Approximate values from a learned model (not simulated directly):

Task: estimate the ML-DFT (r2SCAN) result for orthorhombic Pd4AlSr2NaSe8 (P2_12_12_1).
Answer: predicted energy gap 1.0 eV

Task: estimate the ML-DFT (r2SCAN) result for TiPd2Cu (I4/mmm).
Answer: predicted energy gap 0.0 eV